| crystal | space group | system | theory | remark | result |
|---|---|---|---|---|---|
| cubic SnTe(111) on a sodalite-type Ca₄Al₆O₁₃(100) substrate | - | - | ML-r2SCAN+rVV10 | this method failed a lab check | work of separation W_sep 0.7 J m⁻² |
| Ba₃Lu₂UO₉ | P3̄m1 | - | ML-r2SCAN | - | r2SCAN electronic dielectric constant 4.2 |
| V₂Mn₂C₃ | P4mm | - | ML-r2SCAN | - | ω_p 2.8 eV |
| Pt3Sn(111) on Ti-ended Ti2GaC(0001) (211 MAX structure) | - | - | ML-r2SCAN+rVV10 | this method failed a lab check | work of separation W_sep 5.0 J m⁻² |
| BaCaCu₄As₄O₁₆ | I4̄2d | - | ML-r2SCAN | - | electron effective mass 17 m_0 |
| (0001)-oriented SbSnGeAsS surface | P6₃/mmc | - | ML-r2SCAN | - | γ_surf 0.1 J m⁻² |
| cubic ZnSe(100) on top of cubic ZnGa₂O₄(100) | - | - | ML-r2SCAN+rVV10 with HSE06 band edges | - | valence-band edge of the film above that of the substrate 2.7 eV |
| HfRh₃/SiGe(110) Schottky contact | - | - | ML-r2SCAN | - | specific interface energy γ_i -0.6 J m⁻² |
| RbNaS₂O₇ | P1̄ | - | ML-r2SCAN | - | r2SCAN electronic dielectric constant 2.2 |
| Ba₀.₅Sr₀.₅ZrO₃/CaSnO₃ interface grown on Ba₀.₅Pb₀.₅Zr₀.₅Ti₀.₅O₃(001) | - | - | an ML model of a dielectric-dependent hybrid + SOC | this method failed a lab check | conduction-band edge of the second layer above that of the first layer -1.3 eV |
| amorphous SnO₂–SiO₂–SrO (43 mol% SnO₂, 39 mol% SiO₂, 18 mol% SrO) | - | - | ML-r2SCAN+rVV10 | a learned potential made the glass | density (d) 4.5 g cm⁻³ |
| monoclinic Sc₂Si₂O₇(110) on top of antifluorite K₂Te(111), lattice match 2 | - | - | ML-r2SCAN+rVV10 with HSE06 band edges | - | valence-band edge of the film above that of the substrate -3.3 eV |
| In₀.₁₈₇₅Ga₀.₈₁₂₅As/GaAs interface grown on Al₀.₄₃₇₅Ga₀.₅₆₂₅P(110) | - | - | ML-HSE06 + SOC | this method failed a lab check | conduction-band edge of the second layer above that of the first layer 0.2 eV |
| Ca₁₁GeAu₁₂ | C222₁ | - | ML-r2SCAN | - | predicted band gap E_g 0.0 eV |
| Rh2O3(II)-type Al₂O₃ | - | vanadium-for-aluminum substitution | ML-HSE06 | further charges may be stable | charge-state transition level (0/−) referenced to the VBM 5.0 eV |
| β-Al₁.₂₅In₀.₅Ga₀.₂₅O₃/β-In₀.₂₅Ga₁.₇₅O₃ interface grown on β-In₀.₂₅Ga₁.₇₅O₃(010) | - | - | an ML model of a dielectric-dependent hybrid + SOC | this method failed a lab check | conduction-band edge of the second layer above that of the first layer -0.6 eV |
| TiAl₂/3C-SiC(110) Schottky contact | - | - | ML-r2SCAN | - | specific interface energy γ_i 2.2 J m⁻² |
| BaAuGaSe₃ | Pccn | - | ML-r2SCAN | - | static dielectric constant 13 |
| Na₃NdBr₆ | R3̄ | - | ML-r2SCAN+rVV10 | - | G 8 GPa |
| BaCa₂VF₈ | P2/m | - | ML-HSE06 | - | predicted band gap E_g 3.7 eV |
| (210)-oriented Pb₂DyRuO₆ surface | P2₁/c | - | ML-r2SCAN | - | γ_surf 0.9 J m⁻² |
| Ag₂CdGeSeS₃ | Cm | Cd and Ag on each other's sites, charge: 0 | ML-r2SCAN | - | defect formation energy E_form of a closely spaced antisite pair 0.2 eV |
| (113̄)-oriented AcMg₂NbN₄ surface | C2 | - | an ML model of the study of adsorption in HSE06 (starting from r2SCAN+rVV10's structures) | - | ΔE_O* (HSE06) -0.2 eV |
| Pd₅Ag₃ | P6₃/mcm | - | ML-r2SCAN+rVV10 | - | G 46 GPa |